non-crystalline LaHfYSiON (12.5 at.% La, 10.1 at.% Hf, 9.7 at.% Y, 6.6 at.% Si, 49.4 at.% O and 11.6 at.% N) | ML-r2SCAN with HSE06's shift (remark: a learned potential made the glass; this method failed a lab check) | estimated Tauc gap: 4.03 eV
Th2Ti2Fe3TeP3 (P63/mmc, No. 194) | ML-DFT-r2SCAN | average linear thermal expansion coefficient at 300 K: 10.0 ppm/K
Tl3V6Cr2InO21 (C2, No. 5), at a temperature of 300 K | ML-r2SCAN+U | isotopically pure lattice thermal conductivity: 0.98 W m⁻¹ K⁻¹
non-crystalline Se-Ga-S (26 at.% Ga and 22 at.% S, balance Se) | ML-r2SCAN+D3 (remark: a learned potential made the glass) | per-atom formation energy: -0.34 eV per atom